| formula | functional | remark | ⟨CN⟩ |
|---|---|---|---|
| amorphous Se-Ca (26 at.% Ca, balance Se) | ML-r2SCAN+rVV10 | a learned potential made the glass | 3.6 |